To the reader: each result here is what a machine-learned model estimates the named functional would give, not a calculation or measurement. Some random noise has been added.

For the separation energy per unit area (after relaxation, impurity kept on the side that minimizes the energy) for Cu(111) on LiNbO$_3$(11$\bar{2}$0) (lithium niobate structure) with 7.3e14 Cr atoms per square centimetre between them (remark: not checked against measurements), the surrogate DFT-r2SCAN value is about 1.4 J m⁻².
In this work, the work of separation (relaxed, with the impurity staying on whichever surface gives the lower energy) for the Au(001)/W$_2$C(101) (ζ-Fe2N structure) stack with a sheet density of 5.9e14 H atoms per cm² between the layers (remark: this method has passed no lab check, and failed one on pairs that react) at the surrogate r2SCAN+rVV10 level is 2.4 J m⁻².
Checked the surrogate DFT-r2SCAN relaxed film-substrate work of separation for the W(110)/Ta$_2$C(01$\bar{1}$1) (anti-CdI2 structure) stack with a sheet density of 5.7e14 N atoms per cm² between the layers (remark: not checked against measurements) and got 3.6 J m⁻².
We consider La$_2$O$_3$(0001) (A-type sesquioxide structure) covered first with 9.6 atoms of B per square nanometre and then with Pt(111) (remark: this method failed a lab check: a work of adhesion's change between two substrates), for which the surrogate r2SCAN+rVV10 relaxed separation work is about 2.51 J m⁻².
For the work of separation of the Cu(111)/N-terminated TaN(10$\bar{1}$2) (tungsten carbide structure) interface with Ti at a coverage of 0.10 ML (remark: this method has passed no lab check, and failed one on pairs that react), surrogate r2SCAN+rVV10 yields about 2.1 J m⁻².
As for Cu$_3$Au(111)/MgO(001) (rock salt structure) with 10.6 B atoms per square nanometre between film and substrate (remark: not checked against measurements), the relaxed separation energy per unit area with surrogate DFT-r2SCAN comes out at 0.6 J m⁻².
The predicted relaxed work of separation (impurity left on the energetically preferred surface) for the NiAl(110)/TiC(110) (rock salt structure) interface with Al at an areal density of 11.4 nm^-2 (remark: not checked against measurements), using surrogate DFT-r2SCAN, is 2.2 J m⁻².
The surrogate r2SCAN+rVV10 number for the relaxed film-substrate work of separation of Pt(001) on PdCoO$_2$(01$\bar{1}$2) (delafossite structure) with S impurities at 1.2e15 cm⁻² where the two meet (remark: this method has passed no lab check, and failed one on pairs that react) is 1.2 J m⁻².
Using surrogate DFT-r2SCAN, we find that the relaxed separation energy per unit area for the Ir(111)/HfO$_2$(101) (tetragonal zirconia structure) junction incorporating F at 0.57 monolayer coverage (remark: not checked against measurements) is 1.49 J m⁻².
Note on the interface between La(111) and TaC(110) (rock salt structure) containing Cl at 11.9 atoms per nm² (remark: not checked against measurements): relaxed work of separation (impurity left on the energetically preferred surface) with surrogate DFT-r2SCAN is 1.7 J m⁻².
For the interfacial work of separation for the Pt(111)/TiSi-terminated Ti$_5$Si$_3$(0001) (Mn5Si3 structure) junction incorporating F at a dose of 1.3e15 cm^-2 (remark: this method has passed no lab check, and failed one on pairs that react), the surrogate r2SCAN+rVV10 value is 0.4 J m⁻².
Surrogate r2SCAN+rVV10 | the Pd(001)/HfO$_2$(210) (polar orthorhombic hafnia structure) interface with B at 11.4 atoms per nm² (remark: this method failed a lab check: a work of adhesion's change between two substrates) | relaxed work of adhesion | about 1.7 J m⁻²
The relaxed work of separation (impurity left on the energetically preferred surface) that surrogate r2SCAN+rVV10 assigns to an overlayer of Sb(0001) on B-terminated ZrB$_2$(0001) (aluminium diboride structure) with 4.8 atoms of C per square nanometre at the buried interface (remark: this method has passed no lab check, and failed one on pairs that react) is 0.4 J m⁻².
